These calculated values have been blurred a little, so none is exact

approximate r²SCAN predicts that Ta(i) diffusion in rutile germanium oxide (+5 charge state) (remark: r2SCAN's barrier changed by -0.85 eV from the smaller supercell to the larger, so it may not be converged in the cell's size; In r2SCAN a form with the displaced host atom further from the guest, or the host further rearranged, lies up to 0.8 eV below the lowest compact form) has a migration barrier for 3D diffusion of 2.32 eV.
approximate HSE06 gives P(i) diffusion in zircon-type ZrSiO4 (+5 charge state) (remark: r2SCAN's barrier changed by -0.30 eV from the smaller supercell to the larger, so it may not be converged in the cell's size; In r2SCAN a form with the displaced host atom further from the guest, or the host further rearranged, lies up to 0.6 eV below the lowest compact form) an Em along [0 0 1] of 1.04 eV.
approximate r²SCAN gives Pd(i) diffusion in polar orthorhombic hafnium dioxide (+2 charge state) an Em along [0 0 1] of 2.52 eV.
approximate r²SCAN gives Cu migration by the interstitial mechanism in C (Fd-3m) (diamond-cubic, charge 0, unpaired electrons: 1) a migration barrier for 3D diffusion of 0.55 eV.
approximate r²SCAN predicts that Mn migration by the interstitial mechanism in HfZrO4 (Pc) (ordered ferroelectric, charge 0, unpaired electrons: 1) (remark: If the spin changes on the way, to 3 unpaired electrons, the barrier in r2SCAN could be as low as 1.76 eV; If the spin changes on the way, to 3 unpaired electrons, the barrier in HSE06 could be as low as 1.50 eV) has an Em along [1 0 0] of 2.45 eV.
approximate HSE06 predicts that He(i) diffusion in 4H-silicon carbide (neutral) has a migration barrier in the (0 0 1) plane of 2.13 eV.
approximate r²SCAN predicts that In migration by the vacancy mechanism in AlAs (F-43m) (zinc-blende, on Al's site, paired with a vacancy of Al, charge -3) has a migration barrier for 3D diffusion of 1.81 eV.
approximate r²SCAN predicts that Be(i) diffusion in rhombohedral lanthanum aluminum oxide (+2 charge state) has a migration barrier for 3D diffusion of 0.49 eV.